Surrogate-model predictions

Crystal	Method	Remark	Work of separation [J/m²]
CoGa₃(111) [P4₂/mnm] on a ScB₂(101̄1) [P6/mmm] substrate	surrogate r2SCAN+rVV10	-	2.56
TiTc(100) [Pm3̄m] on a Ta₂C(0001) [P3̄m1] substrate	surrogate r2SCAN+rVV10	-	5.6
V₂O₅(001) [P2₁/m] on a TcP₃(100) [Pnma] substrate	surrogate r2SCAN+rVV10	-	0.8
Ag(111) [Fm3̄m] on an YSi₂(101̄1) [P6/mmm] substrate	surrogate r2SCAN+rVV10	-	1.68
Bi₂O₂S(110) [Pnnm] on a CuSbS₂(001) [Pnma] substrate	surrogate r2SCAN+rVV10	-	0.55
LiPb(011̄2) [R3̄m] on a TiSi(001) [Pnma] substrate	surrogate r2SCAN+rVV10	-	1.36
Ti₂AlC(0001) [P6₃/mmc] on a TbZn(100) [Pm3̄m] substrate	surrogate r2SCAN+rVV10	-	3.37
P4/mmm TiAlN2(001) [rock salt (100)] on I-42m Cu2CdSiTe4(001)	surrogate r2SCAN+rVV10	this method failed a lab check: work of separation	1.06
ScF₃(110) [Pm3̄m] on a Na₂O(110) [Fm3̄m] substrate	surrogate r2SCAN+rVV10	-	2.42
TiB(101) [Pnma] on a Th(111) [Fm3̄m] substrate	surrogate r2SCAN+rVV10	-	3.17
Ti₄O₅(100) [I4/m] on a W(100) [Im3̄m] substrate	surrogate r2SCAN+rVV10	-	3.9
AgBr(111) [Fm3̄m] on a LaOF(101) [P4/nmm] substrate	surrogate r2SCAN+rVV10	-	0.63
WS₂(0001) [P6₃/mmc] on an Y₆WO₁₂(112̄0) [R3̄] substrate	surrogate r2SCAN+rVV10	-	0.43
Ta₂Si(101)/Re(0001) interface	surrogate r2SCAN+rVV10	this method has passed no lab check, and failed one on pairs that react	4.94
Mo₂N(001) [I4₁/amd] on an InTe(110) [Fm3̄m] substrate	surrogate r2SCAN+rVV10	-	1.97
SrHg(100) [Pm3̄m] on a LaRu₂(100) [Fd3̄m] substrate	surrogate r2SCAN+rVV10	-	2.3
YIr₂(110) [Fd3̄m] on a Ca₂Ta₂O₇(110) [Fd3̄m] substrate	surrogate r2SCAN+rVV10	this method failed a lab check: work of separation	1.2
KPrO₂(101̄4) [R3̄m] on a BaTiF₆(101̄0) [R3̄m] substrate	surrogate r2SCAN+rVV10	-	0.65
CaWO₄(112)/CoAl(110) interface	surrogate r2SCAN+rVV10	this method failed a lab check: a work of adhesion's change between two substrates	0.78
PaAs₂(001) [P4/nmm] on a WC(101̄0) [P6̄m2] substrate	surrogate r2SCAN+rVV10	-	2.57
P-6m2 NbN(10-11) on Pnnm OsP2(001)	surrogate r2SCAN+rVV10	this method failed a lab check: work of separation	3.58
SrO(110)/Sc(0001) interface	surrogate r2SCAN+rVV10	this method failed a lab check: a work of adhesion's change between two substrates	2.2
Nb₃Pt(111) [Pm3̄n] on a Sr(0001) [P6₃/mmc] substrate	surrogate r2SCAN+rVV10	-	2.35
Si₃Ge(112) [P4̄m2] [diamond structure (110)] on a CaNb₂O₆(100) [Pbcn] substrate	surrogate r2SCAN+rVV10	-	0.42